Estimated by a model fitted to DFT

At the surrogate HSE06 level, a complex of substitutional C on the Mg site and Al on the Mg sublattice at nearest-neighbour separation in rock-salt MgO (remark: shallow levels aren't counted) shows a ε(-1/-3) − E_V of 5.93 eV.
According to ML-predicted HSE06, a nearest-neighbor pair of a Mg atom occupying an In site and Cu in place of one In atom in cubic In2O3 (remark: shallow levels aren't counted) has a -2/-3 level relative to the VBM of 2.34 eV.